Machine-learning estimates, not calculations

1. I4/mcm Ta2Si(112) on C2/m TaAs2(10-1): estimated r2SCAN+rVV10 work of separation 2.9 J/m²
2. Ni(001) on YAlO3(001) (orthorhombic perovskite structure): estimated r2SCAN+rVV10 (remark: this method failed a lab check: a work of adhesion's change between two substrates) work of separation 1.8 J/m²
3. rhombohedral KErTe$_{2}$(11$\bar{2}$0)/cubic Si(111) stack: estimated r2SCAN+rVV10 work of separation 1.3 J/m²
4. hexagonal MnSb(10$\bar{1}$0)/NaCl-type KH(100) stack: estimated r2SCAN+rVV10 (remark: this method failed a lab check: work of separation) work of separation 0.5 J/m²